Formula	Symmetry	Method	Result
BaMn₄Sb₂O₁₂	#87	ML-HSE	optical dielectric constant 4.56
NaAg₂SbSeS₃	#31	ML-r²SCAN	electronic contribution to the dielectric constant from r2SCAN 6.19
Sc₉ReHg₂RhO₁₈	#5	ML-HSE06, on the structure from r2SCAN+U	electronic contribution to the relative permittivity at the HSE06 level 4.71
Na₃LiMg₄Al₂(AsO₄)₆	#5	ML-r²SCAN	optical dielectric constant 2.87
PtSe₂	#146	ML-r²SCAN	electronic contribution to the dielectric constant from r2SCAN 18.1
Sr₅H₁₆RuRh₂	#92	ML-r²SCAN	optical dielectric constant 5.28
Li₂SnTeO₆	#34	ML-HSE	optical dielectric constant 3.38
Mg2OS	R-3m	ML-HSE	optical dielectric constant 4.11
V₃AsW₆O₂₈	#12	ML-r²SCAN	electronic contribution to the dielectric constant from r2SCAN 5.50
LiCr₄HgO₁₀	#44	ML-HSE06, on the structure from r2SCANh	electronic contribution to the relative permittivity at the HSE06 level 4.92
Li2ZnGeC2	I-42d	ML-r²SCAN	electronic contribution to the dielectric constant from r2SCAN 8.4
KPbBP₂O₈	#9	ML-r²SCAN	optical dielectric constant 2.92